Machine-learning estimates, not calculations

wurtzite GaN, Sr_Ga substitution next to a N atom at an interstitial site | estimated HSE06 | fixed-charge binding energy for Sr_Ga(-1) + N_i(+1) → Sr_Ga–N_i(0) 0.8 eV